| Compound | Space group | System | Theory | Remark | Result |
|---|---|---|---|---|---|
| BaS3(101)/tetragonal PbTiO3(100) heterojunction | - | - | ML-r²SCAN+rVV10 with HSE06 band edges | - | valence band lineup (BaS3 measured from PbTiO3) 0.86 eV |
| amorphous P0.8Mg0.11Si0.09O1.27N0.68 | - | - | ML-r²SCAN+rVV10 | a learned potential made the glass | E 99 GPa |
| Co3RhPd | Cmcm | - | ML-r²SCAN | - | heat of formation 0.03 eV per atom |
| NaCaTi6Sn16 | #1 | - | ML-r²SCAN | - | elastic shear modulus 39.2 GPa |
| CoSi2(111) on Cu3PSe4(110) | - | - | ML-r²SCAN+rVV10 with HSE06 band edges | this method failed a lab check | Schottky barrier Φ_n 0.52 eV |
| InGe3N5 | #7 | - | ML-r²SCAN, quasi-harmonic to first order | - | average linear CTE at 300 K (r2SCAN) 2.9 ppm/°C |
| R-3m CaCN2(01-12) on P-4m2 HgCdTe2(001) [zincblende (100)] | - | - | ML-r²SCAN+rVV10 | this method failed a lab check | separation work 0.29 J m⁻² |
| La7GaSi3Ge5 | #87 | - | ML-r²SCAN | - | compression modulus 68 GPa |
| Cs3Ga2AlTe6 | #15 | - | ML-r²SCAN+rVV10 | - | hole effective mass m_h* 1.45 mₑ |
| VZnGa2 | #139 | (101)-oriented surface | ML-GGA-PBEsol | - | surface energy 1.67 J m⁻² |
| crystalline Zr3ScC4 on top of a-ZrO2, with 4.5 interfacial O atoms per nm² | - | - | ML-r²SCAN | a learned potential made the glass | unrelaxed interfacial separation energy per unit area 3.95 J m⁻² |
| Gd2Ti6Co4Cu3Pt3 | #99 | - | ML-r²SCAN | - | compression modulus 142 GPa |
| Sc2InN2 | #194 | - | ML-r²SCAN | - | compression modulus 131 GPa |
| Er(SO3)F | #14 | - | ML-r²SCAN | - | electronic contribution to the dielectric constant 3.17 |
| AgCu2InF8 | #82 | O substitutional on F (OF), in the growth regime where the defect forms most readily | ML-r²SCAN with HSE06 band edges | further charges may be stable | formation energy with the Fermi level at midgap 1.35 eV |
| Ba4Te3S | #173 | - | ML-r²SCAN+rVV10 | - | estimated electronic band gap 2.08 eV |
| InGaSb2–a-Nb0.6B0.4O2.1 interface | - | - | ML-r²SCAN with hybrid band edges | a learned potential made the glass; this method failed a lab check | conduction band lineup (Nb0.6B0.4O2.1 measured from InGaSb2) 1.58 eV |
| Ca2Bi12Se7O14 | #148 | - | ML-r²SCAN+rVV10 | - | elastic shear modulus 19.9 GPa |
| Mg2P2O7 (dimagnesium diphosphate) | #12 | Ag substitutional on Mg (AgMg), in the growth regime where the defect forms most readily | ML-r²SCAN with HSE06 band edges | further charges may be stable | formation energy with the Fermi level at midgap 0.31 eV |
| majindeite (Mg2Mo3O8) | - | Co substitutional on Mg (CoMg) | ML-DD-RSH-CAM | further charges may be stable | (0/−) defect level above the top of the valence band 3.40 eV |
| amorphous (Ta2O5)0.405(Sc2O3)0.248(HfO2)0.347 | - | - | ML-r²SCAN with HSE06's shift | a learned potential made the glass; this method failed a lab check | estimated E_g (Tauc) 4.86 eV |
| amorphous Ge38Y25Te37 | - | - | an ML model of a learned potential | - | ρ_mass 5.13 g/cm³ |
| Zn3MnS4 | #121 | (102)-oriented surface | ML-r²SCAN | - | VBM depth below vacuum 6.06 eV |
| Zr | P63/mmc | dilute Ta solute | ML-r²SCAN | - | dissolution energy from the elemental solute 0.73 eV |
| Ba2Li4Al3NF14 | #33 | absolute temperature 300 K | ML-r²SCAN | - | k_L (no isotope scattering) 1.52 W/(m·K) |
| LaSe contact to 4H-SiC(0001) | - | - | ML-r²SCAN | - | energy per unit interface area 2.10 J m⁻² |
| KLiPaS3 | #63 | neutral vacancy on the Pa sublattice (VPa), under protactinium-rich conditions | ML-r²SCAN+rVV10 | - | energy of formation 4.34 eV |
| SrZn(SiO3)2 | #148 | (2-1-16)-oriented surface, from the bulk band edges | ML-HSE | - | VBM depth below vacuum 8.11 eV |
| C5H6Cl2Se2O2 | P-1 | - | ML-r²SCAN+rVV10 | - | hole effective mass m_h* 3.6 mₑ |
| ZnI2 (zinc(II) iodide) | #122 | - | ML-r²SCAN | - | conduction-band effective mass 0.49 mₑ |
| ScCe6TiN10 | #187 | - | ML-r²SCAN | - | compression modulus 175 GPa |
| In8SnO14 | C2/m | (201) surface | ML-RPBE | - | RPBE adsorption energy of CO -0.39 eV |